Machine-learning estimates, not calculations

film of tetragonal Zr3Te(101) on half-Heusler LiAlGe(110)
functional: estimated r2SCAN+rVV10
remark: this method failed a lab check: work of separation
separation work: 1.87 J/m^2

film of cubic NdSe(100) on trigonal MgAl2C2(0001)
functional: estimated r2SCAN+rVV10
remark: this method failed a lab check: work of separation
separation work: 1.01 J/m^2

Tl(0001) on rutile-structured GeO2(100)
functional: estimated r2SCAN+rVV10
remark: this method failed a lab check: a work of adhesion's change between two substrates
ideal work of separation (W_sep): 0.58 J/m^2

film of tetragonal ZrSiS(001) on tetragonal MoO2(100)
functional: estimated r2SCAN+rVV10
separation work: 0.47 J/m^2

film of cubic LiBr(100) on cubic AlP(100)
functional: estimated r2SCAN+rVV10
separation work: 0.69 J/m^2

Pnma ZrGe(010) on Fm-3m ZrB12(110)
functional: estimated r2SCAN+rVV10
separation work: 3.3 J/m^2

film of cubic FeSi(110) on tetragonal InGaSb2(100) [zincblende (110)]
functional: estimated r2SCAN+rVV10
separation work: 2.13 J/m^2

film of hexagonal AlB2(0001) on cubic SrTiO3(110)
functional: estimated r2SCAN+rVV10
remark: this method failed a lab check: work of separation
separation work: 1.64 J/m^2

film of cubic CuBr(110) on chalcopyrite MgGeP2(101)
functional: estimated r2SCAN+rVV10
separation work: 0.82 J/m^2

film of hexagonal CdS(0001)A on wurtzite CuI(10-10)
functional: estimated r2SCAN+rVV10
separation work: 0.48 J/m^2

film of cubic Sc3InN(110) on cubic TiC(100)
functional: estimated r2SCAN+rVV10
separation work: 1.89 J/m^2

film of orthorhombic SrCaSi(100) on rhombohedral Ga2O3(10-11)
functional: estimated r2SCAN+rVV10
separation work: 2.37 J/m^2

Ir(111) on NaCl(110)
functional: estimated r2SCAN+rVV10
remark: this method failed a lab check: a work of adhesion's change between two substrates
ideal work of separation (W_sep): 0.61 J/m^2

Ce(001) on rutile-structured GeO2(110)
functional: estimated r2SCAN+rVV10
remark: this method failed a lab check: a work of adhesion's change between two substrates
ideal work of separation (W_sep): 2.82 J/m^2

film of rock-salt TbN(100) on cubic ScN(100)
functional: estimated r2SCAN+rVV10
separation work: 1.16 J/m^2

film of fcc Au(100) on orthorhombic PtGe2(010)
functional: estimated r2SCAN+rVV10
separation work: 2.32 J/m^2

film of trigonal BaMg2Bi2(10-11) on tetragonal AlGaAs2(112) [zincblende (110)]
functional: estimated r2SCAN+rVV10
separation work: 0.59 J/m^2

Cmcm FeAl6(111) on P4/nmm InBi(001)
functional: estimated r2SCAN+rVV10
separation work: 0.87 J/m^2

Fm-3m ScB12(100) on Pmmn RuB2(110)
functional: estimated r2SCAN+rVV10
separation work: 3.33 J/m^2

film of tetragonal Ba2ZnN2(110) on tetragonal AgInS2(101)
functional: estimated r2SCAN+rVV10
separation work: 1.41 J/m^2

Pnma TcP3(100) on P63/mmc K3Sb(10-10)
functional: estimated r2SCAN+rVV10
separation work: 0.61 J/m^2

film of orthorhombic Fe3Al2Si4(021) on cubic La(100)
functional: estimated r2SCAN+rVV10
separation work: 3.03 J/m^2

P-3m1 PtSe2(0001) on F-43m YNiBi(100)
functional: estimated r2SCAN+rVV10
remark: this method failed a lab check: work of separation
separation work: 1.1 J/m^2

film of MAX-phase V2GaC(0001) on α-SnWO4(010)
functional: estimated r2SCAN+rVV10
remark: this method failed a lab check: work of separation
separation work: 1.38 J/m^2

film of tetragonal Ta2B(001) on cubic TiN(100)
functional: estimated r2SCAN+rVV10
separation work: 3.87 J/m^2

film of orthorhombic AlGaN2(100) [wurtzite (11-20)] on 4H SiC(11-20)
functional: estimated r2SCAN+rVV10
separation work: 4.7 J/m^2

film of hexagonal Sc5Si3(0001) on hexagonal Sr3GaN3(0001)
functional: estimated r2SCAN+rVV10
remark: this method failed a lab check: work of separation
separation work: 2.56 J/m^2

Pnma Pt2Ge3(100) on Pnma MoO3(100)
functional: estimated r2SCAN+rVV10
remark: this method failed a lab check: work of separation
separation work: 0.76 J/m^2

film of cubic SrMg(111) on rock-salt ThSe(100)
functional: estimated r2SCAN+rVV10
separation work: 0.88 J/m^2

film of hexagonal Ru(0001) on L21 Co2FeAl(100)
functional: estimated r2SCAN+rVV10
separation work: 4.67 J/m^2

film of hexagonal Nd(0001) on A15 Nb3Au(111)
functional: estimated r2SCAN+rVV10
separation work: 3.02 J/m^2

P63/mmc Ru(0001) on Fm-3m RbI(100)
functional: estimated r2SCAN+rVV10
remark: this method failed a lab check: work of separation
separation work: 0.6 J/m^2